Output of a DFT surrogate for real and hypothetical materials (not simulated directly)

## AuGaS (P213)
ML-r²SCAN results
shear modulus: 37 GPa

## Na2CuSn intermetallic (No. 194)
ML-r2SCAN+rVV10 results
bulk modulus: 28 GPa

## amorphous 66SiO2·31CaO·3HfO2
ML-r2SCAN+rVV10 results
remark: a learned potential made the glass
Young's modulus: 69 GPa

## Al27.7B14.9O44.2N13.2 glass
ML-r2SCAN with HSE06's shift results
remark: a learned potential made the glass; this method failed a lab check
predicted Tauc gap: 5.4 eV